intermetallic TiAgIn2(100) surface [P4/mmm, No. 123] by ML-r2SCAN → work function Φ 4.16 eV
intermetallic Co4Al13(100) surface [C2/m, No. 12] by ML-r2SCAN → work function Φ 4.21 eV
junction between AlxGa1−xN (x = 0.3125) and In0.25Al0.3125Ga0.4375N on AlN(0001) by ML-HSE06 + spin-orbit coupling (remark: this method failed a lab check) → E_v(first layer) - E_v(second layer) -0.38 eV
ordered HfGe0.5Si0.5(100) surface [P21/m, No. 11] by ML-r2SCAN → surface energy per unit area 1.66 J/m^2